Machine-learning estimates, not calculations

Q: What does ML-predicted HSE06 give for interstitial K next to interstitial O in beta-Si3N4?
A: The binding energy (positive if they attract) (K_i(+1) + O_i(-2) → K_i–O_i(-1)) is 2.04 eV.

Task: estimate the ML-predicted HSE06 result for Sn on B's site next to interstitial F in h-BN in P63/mmc.
Answer: charge-neutral pair binding energy 4.98 eV

Q: What does surrogate HSE06 give for the In_Mg-Cl_i complex in MgO in Fm-3m?
A: The defect-pair binding energy for In_Mg(+1) + Cl_i(0) → In_Mg–Cl_i(+1) is 0.04 eV.

Task: estimate the ML-estimated HSE06 result for Hf on Ti's site next to In on Ti's site in tetragonal SrTiO3.
Answer: binding energy (positive if they attract) (Hf_Ti(0) + In_Ti(-1) → Hf_Ti–In_Ti(-1)) -0.15 eV

Q: What does ML-estimated HSE06 give for a nearest-neighbor pair of silicon in place of one oxygen atom and aluminum replacing a zirconium atom in Hf0.5Zr0.5O2 in hafnia's polar orthorhombic form, with Hf and Zr in alternate (001) planes?
A: The binding energy with the Fermi level at the conduction band's bottom is 0.27 eV.

Q: What does ML-HSE06 give for the Cl-on-O substitution in the first coordination shell of an interstitial Li atom in β-Ga2O3?
A: The E_B (neutral) is -0.35 eV.

Q: What does estimated HSE06 give for the C_La substitutional defect paired with Mg occupying one La site at nearest-neighbour distance in hexagonal La2O3?
A: The charge-conserving binding energy for C_La(-5) + Mg_La(-1) → C_La–Mg_La(-6) is -0.15 eV.

Task: estimate the ML-predicted HSE06 result for one Zr atom in place of a host Ga atom and the Ba-on-Ga substitution side by side in wurtzite GaN.
Answer: binding energy with the Fermi level at the conduction band's bottom 0.58 eV

Task: estimate the surrogate HSE06 result for a single Be atom replacing Ge with a single Ge vacancy as its nearest neighbour in diamond-cubic Ge.
Answer: binding energy for Be_Ge(-2) + v_Ge(0) → Be_Ge–v_Ge(-2) 0.47 eV

Task: estimate the ML-estimated HSE06 result for a complex of Nb at a site normally held by Hf and one Hf atom in place of a host O atom at nearest-neighbour separation in monoclinic HfO2 in P21/c.
Answer: energy lowering upon pairing, Hf_O(+4) + Nb_Hf(+1) → Hf_O–Nb_Hf(+5) -0.16 eV

Task: estimate the ML-predicted HSE06 result for C substituting for Zr immediately neighbouring a single K interstitial in monoclinic ZrO2.
Answer: complex binding energy, C_Zr(+1) + K_i(+1) → C_Zr–K_i(+2) 0.96 eV

Task: estimate the surrogate HSE06 result for an extra, interstitial Mn atom beside Ga substituting for C in 4H-SiC in P63mc.
Answer: binding energy of the 0 complex 1.18 eV

Task: estimate the ML-estimated HSE06 result for B at a Si site paired with a Ba atom occupying a Si site in diamond cubic Si in Fd-3m.
Answer: binding energy (positive if they attract) (Fermi level at the valence band's top) 1.5 eV

Task: estimate the surrogate HSE06 result for Fe substituting for Al and Be on the Al sublattice side by side in sapphire (Al2O3).
Answer: complex binding energy for total charge -2 -0.3 eV

Task: estimate the estimated HSE06 result for the nearest-neighbour pair of Cd at a site normally held by Si and N at a site normally held by O in alpha-quartz SiO2 in P3221.
Answer: pair binding energy at total charge +1 3.37 eV

Task: estimate the ML-HSE06 result for the As-on-In substitution in the first coordination shell of a single As atom replacing O in crystalline InGaZnO4, with Ga and Zn ordered in rows.
Answer: neutral binding energy 1.6 eV

Q: What does surrogate HSE06 give for B on the Ge site beside an Al atom occupying a Ge site in rutile GeO2 in P42/mnm?
A: The pair binding energy (Al_Ge(-1) + B_Ge(-1) → Al_Ge–B_Ge(-2)) is -0.3 eV.

Task: estimate the ML-estimated HSE06 result for the K interstitial next to the P-on-As substitution in zinc-blende GaAs.
Answer: energy lowering upon pairing, P_As(0) + K_i(+1) → P_As–K_i(+1) -0.01 eV

Task: estimate the ML-predicted HSE06 result for a complex of Ca substituting for Mo and a Se atom occupying a S site in bulk 2H-MoS2.
Answer: pair binding energy (Ca_Mo(0) + Se_S(0) → Ca_Mo–Se_S(0)) 0.24 eV

Task: estimate the ML-estimated HSE06 result for interstitial Co with Mg substituting for Si as its nearest neighbour in orthorhombic Si2N2O.
Answer: pair binding energy (Mg_Si(-2) + Co_i(-1) → Mg_Si–Co_i(-3)) -0.46 eV

Q: What does surrogate HSE06 give for Li on the Al site next to a Sn_Al substitution in wurtzite AlN?
A: The binding energy in the neutral charge state is 4.34 eV.

Q: What does surrogate HSE06 give for tungsten replacing an indium atom beside selenium on the phosphorus site in zinc-blende InP?
A: The fixed-charge binding energy (q = +1) is 0.34 eV.

Task: estimate the estimated HSE06 result for Br in place of one P atom paired with La substituting for Ga in zinc-blende GaP.
Answer: binding energy (positive if they attract) (Br_P(+1) + La_Ga(0) → Br_P–La_Ga(+1)) 0.31 eV

Q: What does ML-estimated HSE06 give for the Ti monovacancy adjacent to substitutional Cu on the Ti site in anatase TiO2 in I41/amd?
A: The binding energy associated with Cu_Ti(-1) + v_Ti(0) → Cu_Ti–v_Ti(-1) is 0.9 eV.